1. orthorhombic Tl$_2$WO$_4$ (Pnma): ML-r2SCAN mass density 7.76 g/cm³
2. Ca2YNi9 (R-3m): ML-r2SCAN mass density 6.83 g/cm³
3. LaHfGeN4O14 (Pbam): ML-r²SCAN+U mass density 3.86 g/cm³
4. tetragonal MgVAu (P4/nmm): ML-r2SCAN mass density 8.88 g/cm³
5. SrAg2GaAl (P3m1): ML-r2SCAN mass density 5.91 g/cm³
6. Rb3NpGe2Te6 (C2/m): ML-r²SCAN+rVV10 mass density 5.46 g/cm³
7. Sr15V8O36 (I4mm): ML-r²SCAN+rVV10 mass density 4.75 g/cm³
8. Sr6ScGa (I4/mmm): ML-r2SCAN mass density 2.97 g/cm³
9. triclinic Cu(NO$_3$)$_2$·6H$_2$O (P$\bar{1}$): ML-r²SCAN+U+rVV10 mass density 2.09 g/cm³
10. tetragonal GeS$_3$ (P4$_3$): ML-r²SCAN+rVV10 mass density 2.77 g/cm³
11. GeSc6Ru2Se14 (P3): ML-r2SCAN mass density 5.30 g/cm³
12. Cs3KCd2F9 (P-3m1): ML-PBEsol mass density 4.90 g/cm³